Formula & Space group & System & Method & IP [eV] \\
\hline
Ge3AsP & C2/m & (100) surface & ML-DFT-r2SCAN & 4.9 \\
LaYGa$_{2}$O$_{6}$ (110) surface & I-4, no. 82 & - & ML-DFT-r2SCAN & 5.9 \\
Ca$_{2}$PCl (0001) surface & R-3m, no. 166 & - & ML-DFT-r2SCAN & 4.4 \\
LiAg$_{2}$TaTe$_{4}$ (001) surface & P-42m, no. 111 & - & ML-r2SCAN+rVV10 & 4.2 \\